# Neural-network predictions for known or invented materials (not first-principles results)

| compound | symmetry | method | result |
|---|---|---|---|
| triclinic ordered Ba0.75Sr0.25MnGe | P1 | an ML model of an optimally tuned hybrid | predicted bandgap energy 0.5 eV |
| trigonal Fe7Al3Ce9Ba2S29 | P3m1 | ML-r2SCAN | mh* 26 m_e |
| CaSe(100)/AgIn5Se8(001) heterojunction | - | ML-r²SCAN+rVV10 with HSE06 band edges | barrier height for holes going from the film to the substrate 0.6 eV |
| Ru with Ba in solid solution (650 K) | - | ML-r2SCAN | grain boundary segregation free energy -1.9 eV |